Sb2Po2S (P2_1/m, no. 11) by ML-r2SCAN → interband contribution to ε_2 at 1.25 eV 31.4
GeAl (R-3) by ML-r2SCAN+rVV10 → net magnetization 0.000 Bohr magnetons per atom
Sr3ZnGe5O14 (P321) by ML-HSE06 → predicted band gap with SOC 4.74 eV
Rb2Na2GeS4 (C2/c, no. 15) by ML-r2SCAN+rVV10 → cohesion energy 3.43 eV atom⁻¹